Output of a DFT surrogate (not simulated directly)

Crystal	Space group	Functional	Result
FeSb2Te6	P21/m	ML-r2SCAN+rVV10	absolute value of the spin polarization at E_F 1 %
Cs2PuI6	Fm-3m	ML-r2SCAN+U+rVV10	separation of the two highest valence bands in the VBM spin channel 0.00 eV
ZrPd2Pt	P4/mmm	ML-r2SCAN	700–1350 nm absorption cross section per volume of a sphere in water in the small-particle limit 1.4 μm²/μm³
RbY(SO4)2	P-3	ML-r2SCAN	estimated band gap in the presence of spin-orbit coupling 6.3 eV
Ba2TeS5	Cm	ML-r2SCAN+rVV10 and r2SCAN	highest longitudinal piezoelectric charge constant d 5 pC/N
C12H8N4O14Pr2	C2/c	ML-r2SCAN+rVV10	modulus of elasticity in tension 49 GPa
C10H10S2Cu2N2	P-1	ML-r2SCAN+rVV10	C66 9 GPa
AuNS2	R-3m	ML-r2SCAN	phonon cut-off frequency ν_max 1428 1/cm